Estimates, from a fitted model

Columns: ML-estimated high-frequency relative permittivity; ML-estimated Young's modulus [GPa]
Ho3Te2Na3O12 3.3, 150
LaTbZrCr2O11 4.2, 100
AlSe (P6̄m2) 6.3, 45.2
Li₈Be₅In₆O₁₈ 3.3, 150
SiHgS3 6.1, 37.0
HAg 7.6, 52
Mg2.99Ce0.01Sb2 12, 40.4
TiSe0.16S1.84 15, 69
KCoF₄ 2.3, 62
BaZn₃Hf₄O₁₂ (Im3̄) 4.1, 223
Cr₂Co₃B₂O₉ 4.1, 206
PdCl 6.9, 31.4
Ge₂Sb₂Te₄S 32, 49.5
KSrTaO₄ 3.6, 129
SmGa₀.₈Al₀.₂O₃ 3.9, 216
CdLiSb (P6₃mc) 13, 54
Tb₂S₀.₇₅Te₂.₂₅ 9, 68
CoBiF6 2.9, 43.7
Mn₇SbO₁₂ (Cm) 5.6, 148
TlNi₃Ag₃F₁₀ 2.8, 64
Li₃La₃Nb₄O₁₆ 4.5, 134
Y₃GaH₃N₅ 5.0, 141
Ca(BF4)F 1.8, 45.3
Eu₂CdO₄ 4.4, 125
Ca7V4O17 3.5, 99
IF 4.4, 18.9
ZnGeSe3 7.2, 47.8
CoSn₂F₇ 2.7, 40.1
MgGeP2 8, 87
DyGdO₃ 4.1, 188
Fe₂.₈₉₂Al₀.₁O₄ 6.4, 171